compound; space group; functional; real part of the dielectric function at 633 nm
Ga7Sn2Co2; C2/m; ML-DFT-r2SCAN; -5.4
Pd4CuAs2; P4/mmm; ML-DFT-r2SCAN; -4.7
Y2Ni; P6_3/mmc; ML-DFT-r2SCAN; 0.6
Ni5Cu4In10V2Ca2; P3; ML-DFT-r2SCAN; -3.4
Sr2CrTi3; Cmmm; ML-DFT-r2SCAN; -0.9
CuMnSi2Ge2; R-3m; ML-DFT-r2SCAN; 7.5
TiVC; P3m1; ML-DFT-r2SCAN; 5.3
Al3Ga2Au; C2/m; ML-DFT-r2SCAN; -31.2
Pd4V3Ca3Sr4; R-3; ML-DFT-r2SCAN; -4.2
Pt4Sn3Ag3Np3Pu; F-43m; ML-DFT-r2SCAN; 1.2
MnCa2Si; Amm2; ML-DFT-r2SCAN; 2.8
Ba2MgCo; R3m; ML-r²SCAN+rVV10; -4.2
Pb2AlHf5; I4/mcm; ML-DFT-r2SCAN; 3.3
Nb3Pd2MnTi3; P-62m; ML-DFT-r2SCAN; -3.3
Pt3In2AlSc4La2; C2; ML-DFT-r2SCAN; -0.6
BiPdBa3; P2_1/m; ML-r²SCAN+rVV10; 6.4
Au2PtSb6; Immm; ML-DFT-r2SCAN; -3.2
YTeSe; Immm; ML-r²SCAN+rVV10; 2.6
Pd5FeAg2; R-3m; ML-DFT-r2SCAN; -9.9
Y2RuMg8; P-4m2; ML-DFT-r2SCAN; -10.7
Ga2InMg2; P6_3/mmc; ML-DFT-r2SCAN; -29.0
NbY6P2S3; C2/m; ML-r²SCAN+rVV10; 1.2
ordered Co3Ga0.5Al0.5; P4/mmm; ML-DFT-r2SCAN; -9.1
Zn21Ga6Cu2Rh7; C2/m; ML-DFT-r2SCAN; -2.6
Ga6Ta5; Cmmm; ML-DFT-r2SCAN; 3.0
Rh3ZnZr8Nd4N2; P4/mmm; ML-DFT-r2SCAN; -1.1
Sr4Y2TcN5; P-3m1; ML-DFT-r2SCAN; 4.3
Rh6FeMg5; Immm; ML-DFT-r2SCAN; -4.9
RhCo4Sc; F-43m; ML-DFT-r2SCAN; -6.2
Mn2V6Ti; C2/m; ML-DFT-r2SCAN; 3.8
Sn2AlHf6; P-62m; ML-DFT-r2SCAN; 0.1
NiV5; Cmmm; ML-DFT-r2SCAN; -6.2